Approximate values from a learned model for real and hypothetical materials.

the junction between LaScO<sub>3</sub> and Pb<sub>0.5</sub>Sr<sub>0.5</sub>SnO<sub>3</sub>, (001) orientation, at the in-plane lattice constant of BiScO<sub>3</sub> was studied in an ML model of a dielectric-dependent hybrid + spin-orbit coupling (remark: this method failed a lab check), where its hole barrier from the first layer into the second equals -0.48 eV.

the a-La<sub>0.7</sub>Ga<sub>0.3</sub>O<sub>1.5</sub>/4H-SiC interface was studied in ML-r2SCAN with hybrid band edges (remark: a learned potential made the glass; this method failed a lab check), where its electron barrier equals 0.18 eV.